Estimates, from a fitted model

# ML-estimated total thermal conductivity [W/(m K)]; ML-estimated highest phonon frequency [cm⁻¹]
PbSe3: 0.9, 256
Pb<sub>0.996</sub>S<sub>0.976</sub>I<sub>0.0238</sub>Br<sub>0.0042</sub>: 1.5, 81.3
BaCd5S6: 1.5, 314
TiPdNb: 22, 276
Te2Ti0.14Zr0.86: 2.0, 244
Yb<sub>3</sub>Ga<sub>5</sub>O<sub>12</sub>: 5.9, 772
Co<sub>2</sub>Al: 29, 365
CoCuTe<sub>2</sub>: 11, 238
Sr2.91Ba0.09AlSb3: 1.0, 280
Tb<sub>2</sub>Zr<sub>2</sub>O<sub>7</sub>: 2.0, 771
LiAsO<sub>2</sub>: 3.2, 821
BaIn<sub>2</sub>GeSe<sub>6</sub>: 0.54, 285
Pd<sub>3</sub>Se<sub>4</sub>: 7.7, 235
YCsI<sub>4</sub>: 0.50, 164
Pr<sub>6</sub>Zr<sub>6</sub>SiO<sub>23</sub>: 1.8, 825
In8Te14.32S0.68: 0.59, 245